Machine-learning estimates, not calculations

According to ML-DFT-HSE06, Co interstitial migration in 3C-silicon carbide (1+ charge state) has a migration barrier of 2.73 eV.
According to surrogate DFT-r2SCAN, vacancy-mediated As diffusion on the O sublattice in polar orthorhombic hafnium oxide (1+ charge state) has a migration barrier of 1.97 eV.
At the estimated DFT-HSE06 level, a vacancy–W defect pair (V_N–W_Ga) in gallium nitride (remark: shallow levels aren't counted) shows a transition level above valence band (0/-1) of 3.05 eV.
According to ML-predicted DFT-HSE06, a Si–Hf defect pair (Si_N–Hf_B) in h-boron nitride (remark: shallow levels aren't counted) has a transition level above valence band (-1/-2) of 5.3 eV.
According to ML-predicted DFT-r2SCAN, Fe interstitial migration in zinc oxide (2+ charge state) has a migration barrier of 0.74 eV.
According to ML-predicted DFT-HSE06, In on Al's site next to Mo on Al's site in alpha-Al2O3 (R-3c) has a binding energy (positive if they attract) (In_Al(0) + Mo_Al(+1) → In_Al–Mo_Al(+1)) of 0.07 eV.
According to estimated DFT-HSE06, a Be–Bi defect pair (Beᵢ–Bi_Si) in silicon has a binding energy (positive if they attract) (Bi_Si(+1) + Be_i(0) → Bi_Si–Be_i(+1)) of 0.5 eV.
According to ML-predicted DFT-HSE06, S on O's site next to Si on Hf's site in HfZrO4 (Pc) (an ordered alloy) has a binding energy (positive if they attract) (between neutral defects) of 1.68 eV.